Surrogate-model predictions

## baddeleyite-type HfO2, complex of N replacing an O atom and Sn at a Hf site
estimated HSE06 results
binding energy (positive if they attract) (between neutral defects): 0.31 eV

## zinc-blende ZnS, vacancy-assisted Ti on Zn sites (with V_Zn), q = 0
ML-HSE06 results
migration barrier: 1.53 eV

## 4H-SiC, Te_Si substitution paired with a missing Si atom
ML-HSE06 results
remark: shallow levels aren't counted
E_C − ε(-1/-2): 0.78 eV

## wurtzite AlN, one Mn atom in place of a host Al atom and substitutional Mn on the Al site side by side
ML-HSE06 results
complex binding energy for total charge 0: 0.52 eV

## HfSiO4 (space group I41/amd), substitutional Na on the Si site in the first coordination shell of substitutional P on the Si site
ML-HSE06 results
remark: shallow levels aren't counted
(+2/+1) level measured from the valence band maximum: 0.84 eV

## 2H-WSe2 (space group P63/mmc), nearest-neighbour pair of the Ge-on-W substitution and a single Na interstitial
estimated HSE06 results
pair binding energy at total charge -1: 0.9 eV

## bulk 2H-MoS2, F interstitial adjacent to O on the S sublattice
ML-HSE06 results
binding energy (Fermi level at the valence band's top): 0.34 eV

## tetragonal SrTiO3, substitutional Ge on the Sr site as a nearest neighbour of Ge occupying one Sr site
estimated HSE06 results
binding energy of the pair in charge state +4: 0.44 eV

## α-quartz GeO2, Br on O's site next to Ca on Ge's site
estimated HSE06 results
pair binding energy (Br_O(+1) + Ca_Ge(0) → Br_O–Ca_Ge(+1)): 1.86 eV

## zinc-blende GaP, one Se atom in place of a host P atom and Sc occupying one Ga site side by side
ML-predicted HSE06 results
neutral complex dissociation energy: 0.15 eV

## cubic GaAs, F_As-Zr_Ga pair
estimated HSE06 results
charge-neutral pair binding energy: 1.01 eV

## In0.5Ga0.5As, with In and Ga in alternate (001) planes (the real alloy is mostly random), Ca occupying one Ga site directly beside one Mg atom in place of a host Ga atom
ML-HSE06 results
binding energy (positive if they attract) (Ca_Ga(-1) + Mg_Ga(-1) + h⁺ → Ca_Ga–Mg_Ga(-1)): -0.08 eV